These calculated values have been blurred a little, so none is exact

approximate r2SCAN run on Y2O3 [Ia-3], migration of interstitial Al, bixbyite, charge +1 finished: energy barrier for diffusion (excluding formation) (in all three dimensions) = 0.83 eV
approximate HSE06 run on TiO2 [P42/mnm], In_Ti-V_Ti pair [-5], rutile (remark: The guest and the vacancy have formal charges of one sign, so they may repel, and be kept together only by the definition) finished: migration energy (in all three dimensions) = 2.64 eV
approximate r2SCAN run on Si [Fd-3m], Mo migration by the interstitial mechanism, diamond-cubic, charge 0 (remark: At the highest saddle the closed shell isn't the lowest electronic state; If the spin changes on the way, to 2 unpaired electrons, the barrier in r2SCAN could be as low as 2.26 eV; If the spin changes on the way, to 2 unpaired electrons, the barrier in HSE06 could be as low as 2.20 eV; If the spin changes on the way, to 4 unpaired electrons, the barrier in r2SCAN in the smaller cell could be as low as 2.32 eV) finished: long-range migration barrier (in all three dimensions) = 2.86 eV
approximate HSE06 run on 4H-SiC [P63mc], interstitial H atom and one Si atom in place of a host C atom side by side finished: binding energy, neutral complex from neutral partners = 0.68 eV